Provenance: each value below was estimated by a machine-learned model emulating the named method, and none was calculated or measured. Some random noise has been added.

Property: dopant segregation energy (positive if the dopant prefers the semiconductor interior to every interface site); system: the Zn interstitial in the interfacial region of HfGe (FeB type)/Si(111) (remark: an idealized interface); ML-r2SCAN value: -1.6 eV.
The ML-r2SCAN interfacial segregation energy (energy at the preferred interface site, taking the semiconductor interior as zero) for the N interstitial located at the Si(100)/ZrAg boundary (remark: an idealized interface) is -2.8 eV.
This section concerns one P atom in place of a host Ge atom at the interface between Li (bcc) and Ge(111) (remark: an idealized interface), whose segregation energy (best interface site versus semiconductor bulk, negative values favour pile-up) in ML-r2SCAN is -1.04 eV.
Method: ML-r2SCAN; property: dopant segregation energy (positive if the dopant prefers the semiconductor interior to every interface site); structure: the Nb_i defect at the interface of SiGe(110) with an overlayer of ZrGe (remark: an idealized interface); value: -1.18 eV.
Based on ML-r2SCAN, the interfacial segregation energy (energy at the preferred interface site, taking the semiconductor interior as zero) for the Al0.6Hf0.4O1.7/SiGe(100) heterointerface hosting the Al_Si substitutional defect (remark: an idealized interface; a learned potential made the glass) is estimated at -0.75 eV.
If you need the dopant segregation energy (best interface site relative to the semiconductor interior, negative if the interface is preferred) for Zn occupying one Ge site at an interface site in the Ru/Ge(111) stack (remark: an idealized interface), ML-r2SCAN gives -0.7 eV.
ML-r2SCAN | the C_Ge substitutional defect at the interface that Ge(111) forms with Al (remark: an idealized interface) | interface segregation energy (referenced to the dopant inside the semiconductor, negative if the best interface site attracts it) | -1.5 eV
If ML-r2SCAN is used for the W interstitial at the plane of contact between FeCo2Si and Si(110) (remark: an idealized interface), the resulting interface segregation energy (lowest-energy interface site minus semiconductor bulk site) is about -2.9 eV.
The segregation energy obtained with ML-r2SCAN for one F atom in an interstitial position in the interfacial region of VSi2/SiGe(100) (remark: an idealized interface) is about -1.58 eV.
The value we adopt for the ML-r2SCAN segregation energy (dopant energy at the best interface site minus that inside the semiconductor) of an interface between RhSi and Si(110) containing an interstitial Mo atom (remark: an idealized interface) is about -2.2 eV.
The ML-r2SCAN data give the best-site segregation energy for Sb on the Si sublattice at the plane of contact between Hf3Si2 (U3Si2 type) and Si(111) (remark: an idealized interface) as -1.2 eV.
Within the ML-r2SCAN approximation, the interfacial segregation energy (energy at the preferred interface site, taking the semiconductor interior as zero) for substitutional Be on the Si site sitting between the TaGe2 film and the Si(110) surface (remark: an idealized interface) takes the value -1.8 eV.
For the Cl_i defect where Hf3Si2 meets Ge(111) (remark: an idealized interface), we find the ML-r2SCAN dopant segregation energy (positive if the dopant prefers the semiconductor interior to every interface site) to be about -3.63 eV.
Method: ML-r2SCAN; property: minimum segregation energy (interface minus semiconductor interior, at the most favourable site); structure: an interface between TiSi and Ge(111) containing Cr at an interstitial site (remark: an idealized interface); value: -2.0 eV.
Using ML-r2SCAN, we find that the best-site segregation energy (interface minus semiconductor interior) for substitutional Ge on the Si site placed at the Zr2Si-on-Si(111) interface (remark: an idealized interface) is 0.21 eV.
The table lists the ML-r2SCAN segregation energy per dopant atom for interstitial C at the interface of SiGe(100) with an overlayer of Y2O3 (remark: an idealized interface; a learned potential made the glass) as -2.2 eV.
The ML-r2SCAN data give the interface segregation energy (referenced to the dopant inside the semiconductor, negative if the best interface site attracts it) for Bi at a site normally held by Si placed at the NbRh3-on-Si(100) interface (remark: an idealized interface) as about -1.3 eV.
